Estimates from a network trained on simulations (not first-principles results)

MnZn2 (I4/mmm) by ML-PBEsol with spin–orbit coupling => bulk resistivity at room temperature 13.6 μΩ cm
KY5Te4 (Pmm2) by ML-PBEsol => bulk resistivity at room temperature 82 μΩ cm
Ca5Sc5Nb10P2 (Cccm) by ML-PBEsol with spin–orbit coupling => bulk resistivity at room temperature 114 μΩ cm
V2Hg2Po2Ru (Cmcm) by ML-r²SCAN => bulk resistivity at room temperature 120 μΩ cm
ordered TiSn0.5Si0.5 (P2_1/m) by ML-r²SCAN => bulk resistivity at room temperature 38.1 μΩ cm
Y21Al35Ag (I4_1/acd) by ML-r²SCAN => bulk resistivity at room temperature 76 μΩ cm
Hf6C5As (Pnnm) by ML-r²SCAN => bulk resistivity at room temperature 18.6 μΩ cm
LiTb5Sn3 (P6_3/mcm) by ML-r²SCAN => bulk resistivity at room temperature 91 μΩ cm
YHf7Mg3N8 (R-3m) by ML-r²SCAN => bulk resistivity at room temperature 37.5 μΩ cm
Hf3Ti3GaAg2Pd3 (I4/mmm) by ML-r²SCAN => bulk resistivity at room temperature 35.6 μΩ cm
carrollite (CuCo2S4) by ML-r²SCAN => bulk resistivity at room temperature 91 μΩ cm
SrCoSi (P4/nmm) by ML-r²SCAN => bulk resistivity at room temperature 19.1 μΩ cm
Zr21ScTa17C38 (R-3m) by ML-r²SCAN => bulk resistivity at room temperature 25.3 μΩ cm
Nd2Zr2CrB12Se (P-6) by ML-PBEsol => bulk resistivity at room temperature 26.4 μΩ cm
Ti5HgGa8 (P-6m2) by ML-PBEsol => bulk resistivity at room temperature 58 μΩ cm
YFe6Co6B6 (R-3m) by ML-r²SCAN => bulk resistivity at room temperature 47 μΩ cm
Rh2N (Fm-3m) by ML-r²SCAN => bulk resistivity at room temperature 7.4 μΩ cm
Zr7P4 (C2/m) by ML-PBEsol => bulk resistivity at room temperature 110 μΩ cm
La5GeS4 (I4/m) by ML-PBEsol => bulk resistivity at room temperature 21.9 μΩ cm
Sr8PtAg2 (P-1) by ML-r²SCAN => bulk resistivity at room temperature 49 μΩ cm
MnIrSb (F-43m) by ML-PBEsol => bulk resistivity at room temperature 34.4 μΩ cm
LiScZr5S8 (P3_1) by ML-r²SCAN => bulk resistivity at room temperature 88 μΩ cm
ZrAg3 (Pm-3m) by ML-r²SCAN => bulk resistivity at room temperature 24.7 μΩ cm
Sc3ZnS (Pnma) by ML-r²SCAN => bulk resistivity at room temperature 100 μΩ cm